Predictions of a model fitted to DFT for possibly hypothetical materials

| Formula | Functional | Remark | Effective work function [eV] |
|---|---|---|---|
| crystalline Ti3Mo on amorphous ZrO2 | ML-r²SCAN | a learned potential made the glass; this method failed a lab check | 3.6 |
| largely disordered Ba₃Ir/a-HfO₂ gate stack, with 2 O/nm² at the interface | ML-r²SCAN | a learned potential made the glass; this method failed a lab check | 3.2 |
| crystalline ReZn/a-HfO₂ gate stack, with 7 O/nm² at the interface | ML-r²SCAN | a learned potential made the glass; this method failed a lab check | 4.8 |
| largely disordered La₃Ni/a-HfO₂ gate stack | ML-r²SCAN | a learned potential made the glass; this method failed a lab check | 3.3 |
| Co₃Ti/a-ZrO₂ gate stack, with 4.5 O/nm² at the interface | ML-r²SCAN | a learned potential made the glass; this method failed a lab check | 4.3 |
| crystalline Ta₃BaN₄/a-ZrO₂ gate stack | ML-r²SCAN | a learned potential made the glass; this method failed a lab check | 3.6 |
| crystalline HfNbN₂/a-HfSiO₄ gate stack | ML-r²SCAN | a learned potential made the glass; this method failed a lab check | 4.8 |
| CaNb on amorphous SiO2 | ML-r²SCAN | a learned potential made the glass; this method failed a lab check | 3.0 |
| crystalline W3Ru on amorphous ZrO2 | ML-r²SCAN | a learned potential made the glass; this method failed a lab check | 4.1 |
| Hf₃Y/a-ZrO₂ gate stack, with 4.5 O/nm² at the interface | ML-r²SCAN | a learned potential made the glass; this method failed a lab check | 3.5 |
| crystalline WZr on amorphous HfSiO4 with 2 O/nm² between them | ML-r²SCAN | a learned potential made the glass; this method failed a lab check | 4.0 |
| In₃Pd/a-HfSiO₄ gate stack | ML-r²SCAN | a learned potential made the glass; this method failed a lab check | 4.2 |
| Al₃Ba/a-Al₂O₃ gate stack | ML-r²SCAN | a learned potential made the glass; this method failed a lab check | 3.3 |
| crystalline Zr₃Sc/a-HfO₂ gate stack, with 7 O/nm² at the interface | ML-r²SCAN | a learned potential made the glass; this method failed a lab check | 3.5 |
| FeGe/a-HfO₂ gate stack | ML-r²SCAN | a learned potential made the glass; this method failed a lab check | 4.3 |
| largely disordered Hf3Cu on amorphous Al2O3 | ML-r²SCAN | a learned potential made the glass; this method failed a lab check | 3.7 |